Estimated by a model fitted to DFT

| Compound | Symmetry | System | Method | Migration barrier [eV] |
|---|---|---|---|---|
| corundum alumina | #167 | migration of the Co interstitial, neutral | surrogate r²SCAN | 1.77 |